Surrogate-model predictions

Within surrogate r2SCAN+rVV10, the FeNi3(111)/Ca2ZnN2(001) interface (remark: this method failed a lab check: work of separation) is found to have a W_sep of 1.09 J m⁻².
Within surrogate r2SCAN+rVV10, Mo-terminated trimolybdenum silicide (001) (A15 structure) with a hafnium(0001) overlayer (remark: this method has passed no lab check, and failed one on pairs that react) is found to have a W_sep of 4.2 J m⁻².
the BaMoO3(110)/BiGaO3(001) interface was studied in surrogate r2SCAN+rVV10 (remark: this method failed a lab check: work of separation), where its W_sep equals 1.23 J m⁻².
the Zr2InN(0001)/bismuth dioxide (100) interface was studied in surrogate r2SCAN+rVV10 (remark: this method failed a lab check: work of separation), where its W_sep equals 7.32 J m⁻².
Within surrogate r2SCAN+rVV10, tantalum nitride (10−11) (ε-TaN structure) with a cerium(111) overlayer (remark: this method has passed no lab check, and failed one on pairs that react) is found to have a W_sep of 3.51 J m⁻².
Within surrogate r2SCAN+rVV10, the NiMnSb(100)/CaZn2As2(0001) interface (remark: this method failed a lab check: work of separation) is found to have a W_sep of 1.81 J m⁻².
the antimony(0001)/InGaO3(0001) interface was studied in surrogate r2SCAN+rVV10 (remark: this method failed a lab check: work of separation), where its W_sep equals 0.35 J m⁻².
Pnma SrCaSi(100) on P-3m1 SrMg2Sb2(10-11) was studied in surrogate r2SCAN+rVV10, where its W_sep equals 0.98 J m⁻².